Machine-learning estimates for possibly hypothetical materials:

Hg8Zn3FeSe12 in P1
functional: ML-r2SCAN+rVV10
estimated energy gap: 0.0 eV

monoclinic ZrMgYN₃ in C2/m, #12
functional: ML-r²SCAN
estimated energy gap: 1.0 eV

CePdGe in Pnma
functional: ML-r²SCAN
estimated energy gap: 0.0 eV

Sc3InO6 in R-3
functional: ML-r²SCAN
estimated energy gap: 4.6 eV